# Learned estimates of DFT results

When Cs3As3P6W3O26 (space group P-4) is calculated with ML-HSE, the predicted band gap E_g is 2.01 eV.
We ran ML-HSE on Sr3LaMo2O8 (space group Amm2) and found that its predicted band gap E_g is 0.73 eV.
We ran ML-HSE on Ca4IrW3O12 (space group I4/mcm) and found that its predicted band gap E_g is 0.24 eV.
We ran ML-evGW0 on alumotantite (AlTaO4) and found that its predicted band gap E_g is 5.71 eV.
We ran ML-HSE on Sr2W3O10 (space group C2/m) and found that its predicted band gap E_g is 0.69 eV.
We ran ML-HSE on Sc2Zr3Sb3 (space group P63/mcm) and found that its predicted band gap E_g is 0.00 eV.
When K8Co3NiF16 (space group P-1) is calculated with ML-HSE, the predicted band gap E_g is 4.71 eV.
We ran ML-HSE on Rb4Sm3PuO8 (space group P1) (remark: 4f levels left out) and found that its predicted band gap E_g is 2.47 eV.
When Fr4Cr2Sb9As3Se22 (space group P-1) is calculated with ML-GW (G₀W₀@r²SCAN), the predicted band gap E_g is 1.50 eV.
We ran ML-HSE on V2(PO4)3 (space group P21/c) and found that its predicted band gap E_g is 1.95 eV.
We ran ML-HSE on RaAg2SnS4 (space group P3121) and found that its predicted band gap E_g is 1.88 eV.
When BaMnTeO6 (space group P312) is calculated with ML-HSE, the predicted band gap E_g is 4.19 eV.